Rough figures, taken from calculations and perturbed at random

SnO in P4/nmm, N_O-V_O pair [-1], tetragonal by approximate r2SCAN (remark: In r2SCAN, at the highest saddle, a mostly filled level lies 0.15 eV above the host's conduction edge, so with that method's gap the defect may not hold this charge there) => migration barrier (within the (0 0 1) plane) 2.2 eV